ML estimates:

triclinic Ca4Zn7GeTe12 (space group No. 1)
functional: ML-HSEsol
magnetization M: 0.00 Bohr magnetons per atom

tetragonal BaHCl (space group No. 129)
functional: ML-r2SCAN
cohesive energy of the solid: 3.7 eV/atom